Surrogate-model predictions

SrMg(100) [Pm-3m]/NaBr(100) [Fm-3m] junction
functional: ML-predicted r2SCAN+rVV10
remark: this method failed a lab check: work of separation
work of separation: 0.43 J/m²

Co2FeAl(100) [Fm-3m]/Al(110) [Fm-3m] junction
functional: ML-predicted r2SCAN+rVV10
work of separation: 4.68 J/m²